Estimated by a model fitted to DFT

Within estimated HSE06, a nearest-neighbor pair of interstitial gallium and rhenium replacing a gallium atom in wurtzite GaN (remark: shallow levels aren't counted) is found to have an energy of the +4/+3 transition above the valence band top of 0.56 eV.